Values estimated by a neural network.

Formula  Space group  System  Functional  Solution energy referenced to the solute's elemental chemical potential [eV]
hexagonal calcium  P6$_{3}$/mmc, hexagonal  dilute Al dopant  ML-r2SCAN  -0.2
hexagonal close-packed molybdenum  -  dilute As dopant  ML-r2SCAN  0.3